# Properties predicted by machine learning for real and hypothetical materials (not first-principles results)

EuPd2As2(210) surface (I4/mmm) by ML-r2SCAN meta-GGA → E_vac − E_F 3.82 eV
CsRbLiCuSe6(110) surface (C2/c) by ML-r2SCAN meta-GGA → surface energy 0.16 J m⁻²